ML-hybrid DFT (HSE06) predicts that amorphous Si56Mg44 oxynitride with 33% N (remark: a learned potential made the glass) has a predicted gap with tail states of 4.20 eV.

ML-r2SCAN+D3 gives non-crystalline As35Ga15Se50 (remark: a learned potential made the glass) a predicted gap without tail states of 1.58 eV.

ML-hybrid DFT (HSE06) gives non-crystalline SiTaAlOxNy (Si:Ta:Al = 62:27:11, O:N = 60:40) (remark: a learned potential made the glass) a predicted gap with tail states of 3.36 eV.

ML-r2SCAN+D3 gives non-crystalline Al15S10Sb37Se38 (remark: a learned potential made the glass) a predicted gap without tail states of 1.46 eV.

ML-DFT (r2SCAN) gives non-crystalline Sr0.43Si0.22Al0.2Y0.15O1.395 (remark: a learned potential made the glass) a predicted gap with tail states of 4.02 eV.

ML-DFT (r2SCAN) predicts that amorphous Sb93Ti7 oxide (remark: a learned potential made the glass) has a predicted gap with tail states of 2.39 eV.

ML-r2SCAN+D3 gives non-crystalline As13Se72Si15 (remark: a learned potential made the glass) a predicted gap without tail states of 1.89 eV.

ML-DFT (r2SCAN) predicts that non-crystalline MgSiAlTiOxNy (Mg:Si:Al:Ti = 42:33:19:6, O:N = 60:40) (remark: a learned potential made the glass) has a predicted gap with tail states of 2.63 eV.

ML-hybrid DFT (HSE06) gives non-crystalline S54Sb15Si21Te10 (remark: a learned potential made the glass) a predicted gap without tail states of 2.61 eV.

ML-DFT (r2SCAN) predicts that amorphous Si84Sc11Ta5 oxide (remark: a learned potential made the glass) has a predicted gap with tail states of 4.49 eV.

ML-hybrid DFT (HSE06) predicts that non-crystalline As31Ge12Si6Te51 (remark: a learned potential made the glass) has a predicted gap without tail states of 1.43 eV.

ML-DFT (r2SCAN) predicts that non-crystalline Al0.57Sr0.43O1.285 (remark: a learned potential made the glass) has a predicted gap with tail states of 3.73 eV.

ML-r2SCAN+D3 gives non-crystalline As6S83Si11 (remark: a learned potential made the glass) a predicted gap without tail states of 2.52 eV.

ML-hybrid DFT (HSE06) gives non-crystalline Ge42Sb13Te45 (remark: a learned potential made the glass) a predicted gap without tail states of 1.20 eV.

ML-r2SCAN+D3 gives non-crystalline As25Ga15Ge25Se8Te27 (remark: a learned potential made the glass) a predicted gap without tail states of 1.22 eV.

ML-DFT (r2SCAN) predicts that non-crystalline SrSiOxNy (Sr:Si = 52:48, O:N = 76:24) (remark: a learned potential made the glass) has a predicted gap with tail states of 2.99 eV.

ML-DFT (r2SCAN) gives Si0.46Sc0.25Al0.23Ta0.06Ox glass (remark: a learned potential made the glass) a predicted gap with tail states of 4.21 eV.

ML-hybrid DFT (HSE06) gives non-crystalline SiAlOxNy (Si:Al = 52:48, O:N = 60:40) (remark: a learned potential made the glass) a predicted gap with tail states of 4.35 eV.

ML-DFT (r2SCAN) gives non-crystalline SiMgOxNy (Si:Mg = 90:10, O:N = 61:39) (remark: a learned potential made the glass) a predicted gap with tail states of 3.55 eV.

ML-hybrid DFT (HSE06) gives non-crystalline Si0.58La0.32Ti0.1O1.84 (remark: a learned potential made the glass) a predicted gap with tail states of 4.98 eV.

ML-r2SCAN+D3 gives amorphous Ge51Sb15Se15Te19 (remark: a learned potential made the glass) a predicted gap without tail states of 1.07 eV.

ML-r2SCAN+D3 gives non-crystalline Ga17Ge20S30Te33 (remark: a learned potential made the glass) a predicted gap without tail states of 1.30 eV.

ML-hybrid DFT (HSE06) predicts that non-crystalline Ge11Si37Te52 (remark: a learned potential made the glass) has a predicted gap without tail states of 1.64 eV.

ML-hybrid DFT (HSE06) gives amorphous Si53Al22Y20V5 oxynitride with 40% N (remark: a learned potential made the glass) a predicted gap with tail states of 3.94 eV.

ML-hybrid DFT (HSE06) predicts that non-crystalline Si0.76Ca0.24O1.76 (remark: a learned potential made the glass) has a predicted gap with tail states of 5.55 eV.

ML-DFT (r2SCAN) predicts that amorphous Ge65Al35 oxide (remark: a learned potential made the glass) has a predicted gap with tail states of 3.62 eV.

ML-hybrid DFT (HSE06) gives amorphous Ta12Se88 (remark: a learned potential made the glass) a predicted gap without tail states of 1.98 eV.

ML-r2SCAN+D3 gives amorphous Ge31Si13Te45Se11 (remark: a learned potential made the glass) a predicted gap without tail states of 1.15 eV.

ML-DFT (r2SCAN) predicts that non-crystalline GeScTiOxNy (Ge:Sc:Ti = 62:30:8, O:N = 81:19) (remark: a learned potential made the glass) has a predicted gap with tail states of 2.80 eV.

ML-hybrid DFT (HSE06) gives amorphous Si52Y31Al17 oxide (remark: a learned potential made the glass) a predicted gap with tail states of 5.75 eV.

ML-hybrid DFT (HSE06) gives amorphous Al74Si15Y11 oxide (remark: a learned potential made the glass) a predicted gap with tail states of 5.40 eV.

ML-DFT (r2SCAN) gives non-crystalline SiTaOxNy (Si:Ta = 63:37, O:N = 87:13) (remark: a learned potential made the glass) a predicted gap with tail states of 2.91 eV.